Estimates for ideal, clean interfaces

## film of YMg(111) on SrSi6N8(010)
ML-predicted r2SCAN+rVV10 results
remark: this method failed a lab check: work of separation
W_sep: 2.31 J m⁻²

## film of TiAl(001) on Mg(0001)
ML-predicted r2SCAN+rVV10 results
W_sep: 2.7 J m⁻²